Estimates for ideal, clean interfaces

R3̄m KHoS₂(0001) grown on P6₃/m Si₃N₄(101̄0) was studied in ML-predicted r2SCAN+rVV10, where its interface separation energy equals 0.66 J/m^2. Pnma ZrPtGe(001) on I4/mmm TaNi2(110) was studied in ML-predicted r2SCAN+rVV10, where its interface separation energy equals 4.05 J/m^2. Within ML-predicted r2SCAN+rVV10, Fm3̄m LaBi(100) grown on Cmcm TiSi₂(021) is found to have an interface separation energy of 1.3 J/m^2. Within ML-predicted r2SCAN+rVV10, Fm3̄m Ni(111) grown on Fm3̄m La(111) is found to have an interface separation energy of 3.63 J/m^2. P4/mbm Mo3B2(110) on Ia-3 Ho2O3(110) was studied in ML-predicted r2SCAN+rVV10 (remark: this method failed a lab check: work of separation), where its interface separation energy equals 2.18 J/m^2. Within ML-predicted r2SCAN+rVV10, P6₃/mmc Zr(0001) grown on Pnna GeAsSe(001) (remark: this method failed a lab check: work of separation) is found to have an interface separation energy of 2.54 J/m^2. Within ML-predicted r2SCAN+rVV10, anti-anatase-structured Mo₂N(100) covered by NiAl(110) (remark: this method has passed no lab check, and failed one on pairs that react) is found to have a work of interfacial separation per unit area of 2.99 J/m^2. Fm3̄m Co₂MnSi(111) grown on Fm3̄m HfO₂(111) was studied in ML-predicted r2SCAN+rVV10 (remark: this method failed a lab check: work of separation), where its interface separation energy equals 1.4 J/m^2. P3̄m1 CaMg₂As₂(101̄1) grown on P1̄ HfZrO₄(101) [baddeleyite (-101)] was studied in ML-predicted r2SCAN+rVV10, where its interface separation energy equals 1.33 J/m^2. Fm3̄m Rh₂P(110) grown on P4/nmm ThOS(001) was studied in ML-predicted r2SCAN+rVV10 (remark: this method failed a lab check: work of separation), where its interface separation energy equals 1.21 J/m^2. Within ML-predicted r2SCAN+rVV10, Pnma CoB(001) grown on Pnma SrCO₃(001) (remark: this method failed a lab check: work of separation) is found to have an interface separation energy of 1.2 J/m^2. Fm3̄m HfC(100) grown on P4̄2₁m BaS₃(001) was studied in ML-predicted r2SCAN+rVV10 (remark: this method failed a lab check: work of separation), where its interface separation energy equals 1.01 J/m^2. Within ML-predicted r2SCAN+rVV10, Cmcm LaRh(010) grown on R32 Ni₃Se₂(101̄1) is found to have an interface separation energy of 1.49 J/m^2. Within ML-predicted r2SCAN+rVV10, P6₃mc PbI₂(0001) [4H polytype] grown on R3̄m NaLuS₂(101̄4) is found to have an interface separation energy of 0.25 J/m^2. Within ML-predicted r2SCAN+rVV10, I4/mmm SnF₄(001) grown on Pnma GdGaO₃(001) is found to have an interface separation energy of 1.62 J/m^2. Within ML-predicted r2SCAN+rVV10, F4̄3m InP(110) grown on Cmce Ba₂PdF₆(100) is found to have an interface separation energy of 0.88 J/m^2.